Rough figures, taken from calculations and perturbed at random

approximate hybrid DFT (HSE06) predicts that diffusion of sulfur-site nitrogen via sulfur vacancies in WS₂ [P6₃/mmc] (bulk 2H, +1 charge state) has a (0 0 1) in-plane migration barrier of 3.98 eV.
approximate DFT (r2SCAN) gives C migration by the interstitial mechanism in HfO2 [Pca21] (polar orthorhombic, charge +4) a migration energy barrier along the [0 0 1] direction of 0.57 eV.
approximate hybrid DFT (HSE06) predicts that B on Si's site next to P on Si's site in alpha-quartz SiO2 [P3221] (remark: the host may rearrange around B_Si–P_Si(-2)) has an association energy for (B_{Si}-P_{Si})⁻² from B_{Si}⁻¹ + P_{Si}⁻¹ (positive if bound) of 0.48 eV.
approximate hybrid DFT (HSE06) predicts that Hf on Zr's site next to Ti on Zr's site in monoclinic ZrO2 [P21/c] has an association energy for (Hf_{Zr}-Ti_{Zr})⁺¹ from Hf_{Zr}⁰ + Ti_{Zr}⁺¹ (positive if bound) of 0.39 eV.
approximate DFT (r2SCAN) predicts that silicon interstitial migration in GaAs (+2 charge state) has an Em (3D) of 1 eV.
approximate hybrid DFT (HSE06) gives the Hᵢ–Zr_{Sc} center in cubic Sc₂O₃ [Ia3̄] a transition level ε(0/−2) measured from the VBM of 5.51 eV.
approximate hybrid DFT (HSE06) predicts that C on O's site next to La on Al's site in alpha-Al2O3 [R-3c] (remark: C_O–La_Al(+6) may not be converged; the host may rearrange around C_O–La_Al(+6); C_O(+6) may not be converged) has an association energy for (C_{O}-La_{Al})⁺⁶ from C_{O}⁺⁶ + La_{Al}⁰ (positive if bound) of 2.37 eV.
approximate hybrid DFT (HSE06) gives an Al_{Ti} center in tetragonal SrTiO₃ (remark: sensitive to the host's soft mode; the perfect host can distort, which the reference lacks) a transition level ε(+1/−1) measured down from the CBM of 3.03 eV.
approximate DFT (r2SCAN) gives helium interstitial migration in ZnSe (neutral) an Em (3D) of 0.38 eV.
approximate hybrid DFT (HSE06) gives the Fᵢ–Ga_{In} center in c-In₂O₃ (remark: Ga_In–F_i(+2) can rearrange into a lower defect; Ga_In–F_i(+1) can rearrange into a lower defect; Ga_In–F_i(+1) is lower with its parts further apart; Ga_In–F_i can rearrange into a lower defect) a transition level ε(+2/+1) measured from the VBM of 0.4 eV.
approximate hybrid DFT (HSE06) predicts that the Hᵢ–Li_{Ga} center in GaN has an association energy for EF = Ev + Eg/2 (positive if bound) of 2.57 eV.
approximate hybrid DFT (HSE06) predicts that the Ti_{Si}–As_{Si} center in 4H-SiC has an association energy for (As_{Si}-Ti_{Si})⁰ from As_{Si}⁺¹ + Ti_{Si}⁻¹ (positive if bound) of 0.35 eV.
approximate hybrid DFT (HSE06) gives the V_{La}–N_{O} center in hexagonal La₂O₃ a transition level ε(+2/+1) measured from the VBM of 2.86 eV.
approximate hybrid DFT (HSE06) gives the V_{Zn}–Li_{Zn} center in ZnO (remark: Li_Zn–v_Zn(+1) can rearrange into a lower defect) a transition level ε(+1/0) measured from the VBM of -0.04 eV.
approximate hybrid DFT (HSE06) predicts that Ti on Al's site next to Y on Al's site in wurtzite AlN [P63mc] has an association energy for EF = Ev + Eg/2 (positive if bound) of -0.17 eV.
approximate hybrid DFT (HSE06) gives magnesium interstitial migration in GaP (+2 charge state) an Em (3D) of 1.05 eV.
approximate hybrid DFT (HSE06) gives the Ga_{Ge}–B_{Ge} center in Ge an association energy for neutral pair from neutral constituents (positive if bound) of -0.46 eV.
approximate hybrid DFT (HSE06) predicts that the Hᵢ–Li_{Ga} center in β-Ga₂O₃ [C2/m] (remark: the host may rearrange around Li_Ga–H_i(+2)) has a transition level ε(+2/+1) measured from the VBM of 0.3 eV.
approximate hybrid DFT (HSE06) gives the In_{Cd}–As_{Te} center in CdTe an association energy for neutral pair from neutral constituents (positive if bound) of 2.49 eV.
approximate DFT (r2SCAN) predicts that diffusion of indium-site germanium via indium vacancies in InP (-2 charge state) has an Em (3D) of 2.49 eV.
approximate hybrid DFT (HSE06) predicts that the Sn_{In}–N_{O} center in InGaZnO₄ [P2/m] (ordered alloy phase) (remark: N_O–Sn_In(+5) may not be converged) has a transition level ε(+5/+1) measured from the VBM of 1.21 eV.
approximate hybrid DFT (HSE06) predicts that the V_{Zr}–F_{O} center in HfZrO₄ [Pc] (ordered alloy phase) (remark: F_O–v_Zr(+1) can rearrange into a lower defect; the host may rearrange around F_O–v_Zr(+1); the host may rearrange around F_O–v_Zr(0); F_O–v_Zr can rearrange into a lower defect) has a transition level ε(+1/0) measured from the VBM of 1.29 eV.
approximate hybrid DFT (HSE06) predicts that the V_{N}–Ti_{Si} center in β-Si₃N₄ has a transition level ε(−1/−2) measured down from the CBM of 1.5 eV.
approximate DFT (r2SCAN) gives diffusion of nitrogen-site phosphorus via nitrogen vacancies in TiN an Em (3D) of 3.67 eV.
approximate hybrid DFT (HSE06) gives the Hᵢ–C_{As} center in AlAs a transition level ε(0/−2) measured from the VBM of 1.44 eV.
approximate hybrid DFT (HSE06) predicts that the O_{Se}–Cl_{Se} center in 2H-WSe₂ has an association energy for neutral pair from neutral constituents (positive if bound) of 0.03 eV.
approximate hybrid DFT (HSE06) gives the Sn_{C}–Mg_{C} center in diamond (C) a transition level ε(−1/−2) measured down from the CBM of -0.1 eV.
approximate hybrid DFT (HSE06) predicts that the V_{B}–As_{B} center in cubic BAs has an association energy for (As_{B}-V_{B})⁺¹ from As_{B}⁺² + V_{B}⁻¹ (positive if bound) of 1.33 eV.
approximate hybrid DFT (HSE06) predicts that the Hᵢ–C_{B} center in BN [F4̄3m] has an association energy for (C_{B}-Hᵢ)⁻² from C_{B}⁻¹ + Hᵢ⁻¹ (positive if bound) of 2.13 eV.